Estimates for ideal, clean interfaces

| Crystal | Functional | Remark | Work of separation [J/m²] |
|---|---|---|---|
| Pm-3m YPd3(100) on P42/mnm MgTa2O6(100) | estimated r²SCAN+rVV10 | this method failed a lab check: work of separation | 1.42 |
| Cs(110) deposited on W$_{5}$Si$_{3}$(101) | estimated r²SCAN+rVV10 | - | 0.98 |
| Sr$_{2}$Nb$_{5}$O$_{9}$(001) deposited on Ru$_{4}$Si$_{3}$(001) | estimated r²SCAN+rVV10 | - | 1.96 |
| TaN(10$\bar{1}$1) (P$\bar{6}$m2) deposited on TiC(100) | estimated r²SCAN+rVV10 | - | 3.61 |
| WO$_{3}$(001) (monoclinic tungsten trioxide structure) covered by V(110) | estimated r²SCAN+rVV10 | this method failed a lab check: a work of adhesion's change between two substrates | 3.12 |
| NbSi$_{2}$(10$\bar{1}$1) deposited on NdCd(111) | estimated r²SCAN+rVV10 | - | 2.69 |
| NiB(010) deposited on Cu$_{2}$ZnSnSe$_{4}$(100) | estimated r²SCAN+rVV10 | this method failed a lab check: work of separation | 1.16 |
| HfO$_{2}$(111) (baddeleyite structure) covered by Cu(001) | estimated r²SCAN+rVV10 | this method failed a lab check: a work of adhesion's change between two substrates | 1.07 |
| Ti-terminated Ti$_{5}$Si$_{3}$(10$\bar{1}$1) (Mn5Si3 structure) covered by Sr(111) | estimated r²SCAN+rVV10 | this method has passed no lab check, and failed one on pairs that react | 1.75 |
| R3m NiS(11-20) on R-3m NaInSe2(10-14) | estimated r²SCAN+rVV10 | this method failed a lab check: work of separation | 0.43 |
| P21/m HfS3(001) on Pnma Sr3GeO(100) | estimated r²SCAN+rVV10 | - | 1.34 |
| Bi$_{2}$Al$_{4}$O$_{9}$(010) deposited on SrCN$_{2}$(01$\bar{1}$2) | estimated r²SCAN+rVV10 | - | 0.45 |
| PrPt$_{2}$(110) deposited on Cu(100) | estimated r²SCAN+rVV10 | - | 3.02 |
| LaCuOS(001) deposited on ZnAl$_{2}$Te$_{4}$(100) | estimated r²SCAN+rVV10 | - | 0.48 |
| cubic ZnS(111)A deposited on Na$_{2}$S(111) | estimated r²SCAN+rVV10 | - | 0.62 |
| TmTl(110) deposited on Ti$_{3}$AlC(111) | estimated r²SCAN+rVV10 | - | 2.91 |
| CoSn(10$\bar{1}$0) deposited on NdB$_{6}$(111) | estimated r²SCAN+rVV10 | - | 2.08 |
| RbDyO$_{2}$(10$\bar{1}$1) deposited on CuBS$_{2}$(110) | estimated r²SCAN+rVV10 | - | 0.66 |
| ThSiO$_{4}$(110) deposited on ZnCl$_{2}$(110) | estimated r²SCAN+rVV10 | - | 0.95 |
| P63/mmc Ti(10-11) on Pnma YScO3(110) | estimated r²SCAN+rVV10 | this method failed a lab check: work of separation | 2.41 |
| Ca$_{2}$Si(100) deposited on AlTaO$_{4}$(010) | estimated r²SCAN+rVV10 | - | 1.35 |
| Ta$_{3}$AlC$_{2}$(0001) deposited on hexagonal GaN(10$\bar{1}$0) | estimated r²SCAN+rVV10 | this method failed a lab check: work of separation | 3.86 |
| Ti$_{3}$AlC(100) deposited on NaMgAs(101) | estimated r²SCAN+rVV10 | this method failed a lab check: work of separation | 1.53 |
| Ru(0001) deposited on LaZn(111) | estimated r²SCAN+rVV10 | - | 3.28 |
| HfRu(111) deposited on BeTe(110) | estimated r²SCAN+rVV10 | this method failed a lab check: work of separation | 2.11 |
| Rh(100) deposited on ZnV$_{2}$O$_{6}$(201) | estimated r²SCAN+rVV10 | this method failed a lab check: work of separation | 1.75 |
| BeO(11$\bar{2}$0) (wurtzite structure) covered by TiAl(101) | estimated r²SCAN+rVV10 | this method failed a lab check: a work of adhesion's change between two substrates | 0.95 |
| LaMg$_{2}$(110) deposited on NiSb$_{2}$(010) | estimated r²SCAN+rVV10 | - | 2.12 |
| Pm-3m MgAg(100) on Pm-3m VTc(110) | estimated r²SCAN+rVV10 | - | 2.66 |
| P63/mmc Hf(10-11) on Cmcm ZrSi2(021) | estimated r²SCAN+rVV10 | - | 3.58 |
| Zr$_{5}$Si$_{3}$(10$\bar{1}$0) deposited on NbPd$_{3}$(001) | estimated r²SCAN+rVV10 | - | 4.68 |
| IrGe$_{4}$(0001) deposited on TiRe(100) | estimated r²SCAN+rVV10 | - | 4.48 |